{"compound": "Y5As4S", "space_group": "Immm", "system": "S–As antisite pair, charge: 0", "method": "ML-r²SCAN", "energy to exchange two nearby atoms [eV]": 0.37}
{"compound": "Ba5(AsO4)3S", "space_group": "P21/m", "system": "As–Ba antisite pair, charge: 0", "method": "ML-r²SCAN", "energy to exchange two nearby atoms [eV]": 3.81}
{"compound": "distrontium stannate", "space_group": "P21/c", "system": "Sr–Sn antisite pair, charge: 0", "method": "ML-r²SCAN", "energy to exchange two nearby atoms [eV]": 2.89}
{"compound": "Pd2FeGeS4", "space_group": "I-42m", "system": "Pd–Fe antisite pair, charge: 0", "method": "ML-r²SCAN", "energy to exchange two nearby atoms [eV]": 0.44}
{"compound": "ScFe2Si2", "space_group": "I4/mmm", "system": "Fe–Si antisite pair, charge: 0", "method": "ML-r²SCAN", "energy to exchange two nearby atoms [eV]": 2.25}
{"compound": "Sr2Pd3In2", "space_group": "C2/m", "system": "In–Pd antisite pair, charge: 0", "method": "ML-r²SCAN", "energy to exchange two nearby atoms [eV]": 0.89}
{"compound": "Sc2ZnCo4Bi9", "space_group": "I-4m2", "system": "Bi and Co on each other's sites, charge: 0", "method": "ML-r²SCAN", "energy to exchange two nearby atoms [eV]": 2.18}
{"compound": "Cu2SnO5", "space_group": "C2/c", "system": "O–Cu antisite pair, charge: 0", "method": "ML-r²SCAN", "energy to exchange two nearby atoms [eV]": 4.33}
{"compound": "Sc3MgFe2", "space_group": "P4/mmm", "system": "Mg and Sc on each other's sites, charge: 0", "method": "ML-r²SCAN", "energy to exchange two nearby atoms [eV]": 0.64}
{"compound": "Ra4Zr3O10", "space_group": "I4/mmm", "system": "Ra and Zr on each other's sites, charge: 0", "method": "ML-r²SCAN", "energy to exchange two nearby atoms [eV]": 5.29}
{"compound": "MnFe8", "space_group": "I4/mmm", "system": "Fe–Mn antisite pair, charge: 0", "method": "ML-r²SCAN", "energy to exchange two nearby atoms [eV]": -0.21}
{"compound": "CrCu4WO8", "space_group": "P63/mmc", "system": "Cr–Cu antisite pair, charge: 0", "method": "ML-r²SCAN+U", "energy to exchange two nearby atoms [eV]": 1.79}
{"compound": "MgPdAl", "space_group": "Pnma", "system": "Al–Mg antisite pair, charge: 0", "method": "ML-r²SCAN", "energy to exchange two nearby atoms [eV]": 0.80}
{"compound": "Ca2Mn2O2SeS", "space_group": "Cm", "system": "Se–Mn antisite pair, charge: 0", "method": "ML-r²SCAN", "energy to exchange two nearby atoms [eV]": 5.16}
{"compound": "Mg3Cr4NiO16", "space_group": "P1", "system": "Cr and Ni on each other's sites, charge: 0", "method": "ML-r²SCAN+U", "energy to exchange two nearby atoms [eV]": 2.48}
{"compound": "Lu3Ga4Co27Si8", "space_group": "I4/mcm", "system": "Co and Si on each other's sites, charge: 0", "method": "ML-r²SCAN", "energy to exchange two nearby atoms [eV]": 0.60}